Properties predicted by machine learning for real and hypothetical materials.

With ML-r2SCAN and r2SCAN+rVV10, we obtain for tetragonal Na$_2$MgSnTe$_4$ (space group I-42m) a static dielectric constant κ of 13.

Calculations on monoclinic Cs$_2$Ag$_3$Br$_5$ (space group C2/m) with ML-r2SCAN+rVV10 yield a formation enthalpy of -1.1 eV atom⁻¹.

Calculations on tetragonal HfMoO$_4$ (space group P4$_2$/mnm) with ML-rev-vdW-DF2 yield a formation enthalpy of -2.8 eV atom⁻¹.

Calculations on Al as a dilute alloying solute in hexagonal Ru (space group P6$_3$/mmc) with ML-r2SCAN yield an E$_{sol}$ relative to the pure solute element of -0.6 eV.

With ML-r2SCAN+rVV10, we obtain for amorphous Ta67Zr33 oxide (remark: a learned potential made the glass) a density (d) of 7.1 g/cm³.

With ML-r2SCAN, we obtain for the (210) surface of orthorhombic ZrMnP (space group Pnma) a r²SCAN ΔE$_{ads}$(S) of -2.5 eV.

With ML-r2SCAN+rVV10 with HSE06 band edges, we obtain for an Al-on-As antisite defect in rhombohedral Al$_4$As$_2$Se$_3$ (space group R-3m) (in the growth limit that most favours this defect) (remark: further charges may be stable) a ΔH$_f$ (E$_F$ = E$_{VBM}$ + E$_g$/2) of 2.2 eV.

With ML-r2SCAN, we obtain for Ca7Fe3Sn28Pd20 (space group Amm2) a predicted band gap of 0.0 eV.